Machine-learning estimates, not calculations

1. Ta$_2$GaC (0001) [P6$_3$/mmc] grown on V$_3$Si (110) [Pm$\bar{3}$n]: surrogate r²SCAN+rVV10 work of separation 4.81 J/m²
2. YSi$_2$ (10$\bar{1}$1) [P6/mmm] grown on AgAlTe$_2$ (101) [I$\bar{4}$2d]: surrogate r²SCAN+rVV10 (remark: this method failed a lab check: work of separation) work of separation 0.7 J/m²
3. Ti$_2$GaC (0001) [P6$_3$/mmc] grown on TiAl$_3$ (001) [I4/mmm]: surrogate r²SCAN+rVV10 work of separation 4.53 J/m²
4. BaSnO$_3$ (110) [Pm$\bar{3}$m] grown on InGaZnO$_4$ (11$\bar{2}$0) [R3m]: surrogate r²SCAN+rVV10 work of separation 1.53 J/m²
5. P-3m1 SnS2(0001) on Pnma CuSbS2(001): surrogate r²SCAN+rVV10 work of separation 0.37 J/m²
6. NbPd$_3$ (112) [I4/mmm] grown on YGa$_2$ (10$\bar{1}$1) [P6/mmm]: surrogate r²SCAN+rVV10 work of separation 3.05 J/m²
7. HfW$_2$ (100) [Fd$\bar{3}$m] grown on V$_3$Si (100) [Pm$\bar{3}$n]: surrogate r²SCAN+rVV10 work of separation 5.59 J/m²
8. GdAlO3 (001) (Pnma) grown on LaCrO3 (001) (Pnma): surrogate r²SCAN+rVV10 work of separation 3.45 J/m²